Machine-learning estimates for materials that may not exist (not simulated directly):

In4Al4SbAs7 (space group P2) was studied in ML-r2SCAN+rVV10 and r2SCAN, where its electron polaron mass equals 0.092 m_e. Within ML-r2SCAN+U, CaTi2V3Ru3O16 (space group C2221) is found to have a vibrational free energy (1000 K) of -184 meV/atom.